Q: What does ML-DFT-r2SCAN give for amorphous SiO2/HfO2 with an oxide layer of 75% U and 25% Te (remark: a learned potential made the glass; this method failed a lab check; the HfO2 is largely crystalline)?
A: The threshold voltage shift is -0.391 V.

Task: estimate the ML-DFT-r2SCAN result for the a-SiO2/a-HfO2 heterostructure with a ternary oxide interlayer of 50 cation% B and 50 cation% Ta (remark: a learned potential made the glass; this method failed a lab check; the HfO2 is largely crystalline).
Answer: threshold voltage shift -0.218 V

Q: What does ML-DFT-r2SCAN give for the a-SiO2/a-HfO2 heterostructure with a ternary oxide interlayer of 50 cation% Li and 50 cation% Ta (remark: a learned potential made the glass; this method failed a lab check; the HfO2 is largely crystalline)?
A: The threshold voltage shift is -0.634 V.

Task: estimate the ML-DFT-r2SCAN result for the a-SiO2/a-HfO2 heterostructure with a ternary oxide interlayer of 75 cation% Nb and 25 cation% Li (remark: a learned potential made the glass; this method failed a lab check; the HfO2 is largely crystalline).
Answer: threshold voltage shift -0.434 V

Q: What does ML-DFT-r2SCAN give for the amorphous SiO2/HfO2 interface with 3.6×10¹⁴ cations per cm² (50% Ge, 50% Tm) added as an oxide layer (remark: a learned potential made the glass; this method failed a lab check; the HfO2 is largely crystalline)?
A: The threshold voltage shift is -0.130 V.

Q: What does ML-DFT-r2SCAN give for the a-SiO2/a-HfO2 heterostructure with a ternary oxide interlayer of 75 cation% Th and 25 cation% Y (remark: a learned potential made the glass; this method failed a lab check; the HfO2 is largely crystalline)?
A: The threshold voltage shift is -0.381 V.

Q: What does ML-DFT-r2SCAN give for the a-SiO2/a-HfO2 heterostructure with a ternary oxide interlayer of 75 cation% Th and 25 cation% Ta (remark: a learned potential made the glass; this method failed a lab check; the HfO2 is largely crystalline)?
A: The threshold voltage shift is -0.331 V.

Task: estimate the ML-DFT-r2SCAN result for amorphous SiO2/HfO2 with an oxide layer of 50% Ba and 50% Al (remark: a learned potential made the glass; this method failed a lab check; the HfO2 is largely crystalline).
Answer: threshold voltage shift -0.733 V